| Compound | Space group | Functional | Result |
|---|---|---|---|
| B6 Mn3 Na1 Si1 | P3 | ML-DFT (r2SCAN) | heat of formation -0.2 eV per atom |
| lutetium oxide fluoride (001) surface | P4/nmm | ML-DFT (r2SCAN) | surface energy 0.8 J/m² |
| Ca2 O4 Pt1 (10-10) surface | P-62m | ML-DFT (r2SCAN) | ionization energy 4.4 eV |
| TiMnN6O18 | Immm | ML-DFT (r2SCAN) | high-frequency dielectric constant ε_∞ 2.9 |